Neural-network predictions for real and hypothetical materials (not simulated directly).

Sc5AsTe5(20-1) (space group C2/m, #12) was studied in ML-r2SCAN+rVV10, where its surface formation energy equals 0.58 J m⁻².
Ta8Cr3Fe4P16 (space group P-6m2, #187) was studied in ML-DFT (r2SCAN), where its estimated band gap equals 0.00 eV.
UNb3Te3I9 (space group Pnnm, #58) was studied in ML-r2SCAN+rVV10, where its B_0 equals 19.9 GPa.
Within ML-DFT (r2SCAN), a neutral S vacancy in RbKPdS2 (space group Imm2) (S-rich) is found to have an energy of formation of 2.64 eV.
Hf5O2C(110) (space group C2/c, #15) was studied in ML-DFT (r2SCAN), where its surface formation energy equals 2.06 J m⁻².
ScBeSbS (space group P6_3mc, #186) was studied in ML-DFT (r2SCAN), where its shear modulus of elasticity equals 46.5 GPa.
The Ba_i defect in BaRa2F6 (space group I4/mmm, #139) (in the growth that favours it most) was studied in ML-r2SCAN with HSE06 band edges (remark: further charges may be stable), where its formation energy (E_F = E_g/2) equals -1.96 eV.
In3CuSi8 (space group Pm-3m, #221) was studied in ML-r2SCAN, quasi-harmonic to first order, where its r2SCAN-calculated average linear thermal expansivity at T = 300 K equals 10.1 ppm/°C.
Within ML-DFT (r2SCAN), Zr2N2S (space group Immm, #71) is found to have an ε_∞ of 7.68.
Within ML-r2SCAN+rVV10 with HSE06 band edges, the MoTe2(001) [P2_1/m]/LaYO3(001) [Pnma] interface (remark: this method failed a lab check) is found to have an electron injection barrier of 4.79 eV.
The (112) surface of Zr4Nb34Ge24C5 (space group I4/mmm) was studied in ML-DFT (r2SCAN), where its r2SCAN-calculated chlorine adsorption energy ΔE_Cl equals -2.69 eV.
Within ML-DFT (r2SCAN), the (001) surface of CoNi2Ge3 (space group Cmc21) is found to have a workfunction of 4.66 eV.
BaAl14Sn2Pt2Au4 (space group I4/mmm, #139) was studied in ML-DFT (r2SCAN), where its E_f equals -0.55 eV atom⁻¹.
La3ONS2 (space group C2/m, #12) was studied in ML-DFT (r2SCAN), where its shear modulus of elasticity equals 33.2 GPa.
Within ML-DFT (r2SCAN), the neutral v_N defect in YGaN (space group Cmcm, #63) (N-rich) is found to have an energy of formation of 2.90 eV.
YSb/BeTe(001) was studied in ML-r2SCAN with HSE06 band edges (remark: this method failed a lab check), where its electron injection barrier equals 1.57 eV.